Estimated by a model fitted to DFT

At the surrogate HSE06 level, Cr at an interstitial site in the first coordination shell of a single N atom replacing O in θ-Al2O3 shows a fixed-charge binding energy (q = +2) of 1.65 eV.